Output of a DFT surrogate for materials that may not exist (not first-principles results)

PdCo2Ti6Se2O6 in P4mm, No. 99 was studied in ML-r2SCAN, where its formation energy equals -2.19 eV per atom.

Within ML-r2SCAN+U, Co2NiO(PO4)2 in I4cm is found to have a formation energy of -1.79 eV per atom.

Within ML-r2SCAN+U, KBaGaMo3O12 in C2 is found to have a formation energy of -2.28 eV per atom.

CrAu2PtO6 in Pn-3, No. 201 was studied in ML-r2SCAN+U, where its formation energy equals -0.79 eV per atom.